Surrogate-model predictions

CuAu-I ordered InGaAs2 (P-4m2), C on Ga's site next to Mn on In's site, an ordered alloy / estimated HSE06 hybrid DFT / pairing energy (neutral pair from neutral constituents, isolated defects minus complex): 0.71 eV
orthorhombic yttrium trifluoride (Pnma, No. 62), Hf hopping between interstitial positions, charge state +4 / ML-estimated HSE06 hybrid DFT / migration barrier: 2.26 eV
wurtzite gallium(III) nitride, Br substituting for N neighboring Ge substituting for Ga (Br(N)–Ge(Ga)) / ML-HSE06 hybrid DFT / pairing energy (Br(N)× + Ge(Ga)• → (Br(N)-Ge(Ga))•, isolated defects minus complex): 0.36 eV
HfZrO4 (HZO) (Pc, No. 7), Ti substituting for Hf neighboring Cr in an interstitial position (Ti(Hf)–Cr(i)), compositionally ordered alloy / estimated HSE06 hybrid DFT (remark: shallow levels aren't counted) / (−2/−1) double acceptor level above the valence band: 4.91 eV
beta-Si3N4 (P63/m), I on N's site next to Mg on Si's site / ML-estimated HSE06 hybrid DFT / pairing energy (I(N)•• + Mg(Si)× → (I(N)-Mg(Si))••, isolated defects minus complex): 2.54 eV
argutite (germania), Cd substituting for Ge neighboring F substituting for O (Cd(Ge)–F(O)) / ML-HSE06 hybrid DFT / pairing energy (neutral pair from neutral constituents, isolated defects minus complex): 4 eV
cubic boron arsenide, Be substituting for B neighboring N in an interstitial position (Be(B)–N(i)) / estimated HSE06 hybrid DFT / pairing energy (neutral pair from neutral constituents, isolated defects minus complex): 1.3 eV
periclase (magnesia), Co in an interstitial position neighboring Li in an interstitial position (Co(i)–Li(i)) / surrogate HSE06 hybrid DFT / pairing energy (Co(i)•• + Li(i)• → (Co(i)-Li(i))•••, isolated defects minus complex): -0.74 eV
romarchite (stannous oxide), Sc substituting for Sn neighboring F in an interstitial position (Sc(Sn)–F(i)) / estimated HSE06 hybrid DFT / pairing energy (neutral pair from neutral constituents, isolated defects minus complex): 1.17 eV
zinc-blende gallium(III) arsenide (F-43m, No. 216), As-vacancy-assisted migration of As-site F, charge state +1 / estimated HSE06 hybrid DFT / migration barrier: 2.62 eV
ferroelectric orthorhombic hafnia, Y substituting for Hf neighboring a Hf vacancy (Y(Hf)–V(Hf)) / ML-HSE06 hybrid DFT / pairing energy (Y(Hf)′ + V(Hf)′ → (Y(Hf)-V(Hf))′′, isolated defects minus complex): 0.08 eV
CaF2 (calcium fluoride) (Fm-3m, No. 225), S substituting for F neighboring a F vacancy (S(F)–V(F)) / surrogate HSE06 hybrid DFT (remark: shallow levels aren't counted) / (−2/−1) double acceptor level above the valence band: 9.18 eV
α-aluminum oxide, Hf substituting for Al neighboring Sc substituting for Al (Hf(Al)–Sc(Al)) / ML-predicted HSE06 hybrid DFT (remark: shallow levels aren't counted) / (0/+1) donor level above the valence band: 6.34 eV
4H-silicon carbide, native C interstitial neighboring Co in an interstitial position (C(i)–Co(i)) / surrogate HSE06 hybrid DFT / pairing energy (C(i)× + Co(i)× → (C(i)-Co(i))×, isolated defects minus complex): 2.3 eV
ZrSiO4 (I41/amd), Cl migration by the vacancy mechanism, zircon-type, on O's site, paired with a vacancy of O, charge +1 / estimated r2SCAN meta-GGA / migration barrier: 4.2 eV
garnet Y3Al5O12 (Ia-3d, No. 230), B hopping between interstitial positions, charge state -1 / estimated HSE06 hybrid DFT / migration barrier: 1.37 eV